These calculated values have been blurred a little, so none is exact

Q: What does approximate HSE06 give for the Ca_Ga-H_i pair in wurtzite GaN?
A: The ε(+1/0) referenced to the valence band edge is -0.22 eV.

Q: What does approximate HSE06 give for the Te_Si-V_Si pair in diamond cubic Si [Fd-3m]?
A: The transition level above valence band (0/-1) is 0.71 eV.

Q: What does approximate HSE06 give for O on C's site next to a vacancy of Si in 4H-SiC?
A: The thermodynamic -1/-2 level above the valence band is 2.84 eV.

Task: estimate the approximate HSE06 result for the Cu-on-Ga substitution in the first coordination shell of As substituting for Ga in zinc-blende GaAs [F-43m].
Answer: 0/-1 charge-state transition energy above the VBM 0.84 eV

Task: estimate the approximate HSE06 result for C on O's site next to Cl on O's site in monoclinic ZrO2 [P21/c] (remark: a level of C_O–Cl_O may be missing).
Answer: -1/-2 level, VBM-referenced 5.09 eV

Q: What does approximate HSE06 give for the 1NN complex of the V_Hf defect with an extra H atom between lattice sites in monoclinic HfO2 (remark: the host may rearrange around v_Hf–H_i(0))?
A: The transition level above valence band (0/-1) is 1.99 eV.

Task: estimate the approximate HSE06 result for Li occupying one Ga site and a single Ca atom replacing Ga side by side in beta-Ga2O3.
Answer: ε(-1/-2) − E_V 2.45 eV

Q: What does approximate HSE06 give for substitutional Sr on the La sublattice beside a N_O substitution in A-type La2O3 (remark: N_O–Sr_La(+6) may not be converged; the host may rearrange around N_O–Sr_La(+4); N_O–Sr_La(+4) may not be converged)?
A: The ε(+6/+4) − E_V is 1.26 eV.

Task: estimate the approximate HSE06 result for C in place of one Si atom next to a Zr_Si substitution in α-quartz SiO2.
Answer: position of the +1/0 level above the VBM 0.84 eV